These calculated values have been blurred a little, so none is exact

[approximate DFT-HSE06] Si2N2O (Cmc21, no. 36), N on the O site neighboring B at the Si position: pair binding energy (energy cost of separating the pair) for B(Si)⁻ + N(O)⁰ → (B(Si)–N(O))⁻ = 0.5 eV
[approximate DFT-HSE06] m-HfO2, O self-interstitial neighboring Ti at the Hf position: ε(2-/0) − Ev = 2.13 eV
[approximate DFT-r2SCAN] SiC (P63mc, no. 186), vacancy-assisted diffusion of substitutional Sn on Si sites, 4H, q=0, unpaired electrons: 2: barrier to migration along the (0 0 1) plane = 5.46 eV
[approximate DFT-HSE06] wurtzite GaN (P63mc), In on Ga's site next to P on N's site: pair binding energy (energy cost of separating the pair) for In(Ga)⁰ + P(N)⁰ → (In(Ga)–P(N))⁰ = -0.11 eV
[approximate DFT-HSE06] baddeleyite (ZrO2), Nb at the Zr position neighboring Hf at the Zr position: pair binding energy (energy cost of separating the pair) for Fermi level at the host's own trapped hole's level = 0.11 eV
[approximate DFT-HSE06] alpha-Al2O3, Mg at the Al position neighboring Hf at the Al position: pair binding energy (energy cost of separating the pair) for Hf(Al)⁺ + Mg(Al)⁰ → (Hf(Al)–Mg(Al))⁺ = -0.1 eV
[approximate DFT-HSE06] ZrHfO4 (Pc, no. 7), Ta at the Hf position neighboring Al at the Zr position, ordered alloy (remark: the host may rearrange around Al_Zr–Ta_Hf(+2); the host may rearrange around Al_Zr(+1)): pair binding energy (energy cost of separating the pair) for Fermi level at the host's own trapped hole's level = 0.49 eV
[approximate DFT-r2SCAN] GaP (F-43m, no. 216), Mn hopping between interstitial positions, zinc-blende, q=0, unpaired electrons: 3: migration barrier in all three dimensions = 0.29 eV
[approximate DFT-HSE06] β-Ga2O3 (C2/m), Ca on Ga's site next to interstitial Li: pair binding energy (energy cost of separating the pair) for Fermi level at the host's own trapped hole's level = 0.22 eV
[approximate DFT-HSE06] MgO (Fm-3m), Al on Mg's site next to Li on Mg's site: pair binding energy (energy cost of separating the pair) for Al(Mg)⁺ + Li(Mg)⁻ → (Al(Mg)–Li(Mg))⁰ = 0.39 eV
[approximate DFT-HSE06] BN (F-43m), La migration by the interstitial mechanism, zinc-blende, charge +3 (remark: In r2SCAN a form with the displaced host atom further from the guest, or the host further rearranged, lies up to 1.0 eV below the lowest compact form): migration barrier in all three dimensions = 4.32 eV